These calculated values have been blurred a little, so none is exact.

We consider the In0.0625Al0.625Ga0.3125As0.875Sb0.125/In0.1875Al0.8125As0.5625Sb0.4375 interface (substrate: InP(001)), for which the approximate HSE06 + SOC valence-band offset (In0.0625Al0.625Ga0.3125As0.875Sb0.125 minus In0.1875Al0.8125As0.5625Sb0.4375) is about -0.1 eV.
Turning to the Al0.375Ga0.625As0.125Sb0.875/In0.375Al0.5Ga0.125As0.5625Sb0.4375 interface (substrate: GaSb(001)), the approximate HSE06 + SOC valence-band offset (Al0.375Ga0.625As0.125Sb0.875 minus In0.375Al0.5Ga0.125As0.5625Sb0.4375) amounts to 0.16 eV.
For the K0.5Ag0.5NbO3/CaHfO3 interface (substrate: SrTiO3(001)), we find the approximate dielectric-dependent hybrid + SOC valence-band offset (K0.5Ag0.5NbO3 minus CaHfO3) to be 0.8 eV.
For a system consisting of the GaAs0.4375P0.375Sb0.1875/Ge interface (substrate: GaAs(110)), the approximate HSE06 + SOC valence-band offset (GaAs0.4375P0.375Sb0.1875 minus Ge) is about -0.57 eV.
Approximate dielectric-dependent hybrid + SOC puts the valence-band offset (K0.5Na0.5Nb0.5Sb0.5O3 minus SrHfO3) for the K0.5Na0.5Nb0.5Sb0.5O3/SrHfO3 interface (substrate: La0.5Y0.5ScO3(001)) at 0.04 eV.
With approximate HSE06 + SOC, the valence-band offset (AlAs0.5625P0.4375 minus AlAs0.1875P0.8125) for the AlAs0.5625P0.4375/AlAs0.1875P0.8125 interface (substrate: Al0.125Ga0.875P(001)) is 0.4 eV.
[approximate HSE06 + SOC] The valence-band offset (Zn0.8125Cd0.1875Se minus MgS) for the Zn0.8125Cd0.1875Se/MgS interface (substrate: GaAs(001)) is about 1.76 eV.
Using approximate HSE06 + SOC, we find that the valence-band offset (GaAs0.8125P0.1875 minus MgS) for GaAs0.8125P0.1875/MgS on Ge(110) is about 2.6 eV.
Density functional theory with approximate HSE06 + SOC puts the valence-band offset (GaAs minus In0.125Ga0.875As0.25P0.75) for the GaAs/In0.125Ga0.875As0.25P0.75 interface (substrate: GaAs(110)) at 0.33 eV.
In the approximate HSE06 + SOC description of the In0.8125Ga0.1875P/In0.8125Ga0.1875As0.625P0.375 interface (substrate: InP(001)), the valence-band offset (In0.8125Ga0.1875P minus In0.8125Ga0.1875As0.625P0.375) is -0.3 eV.
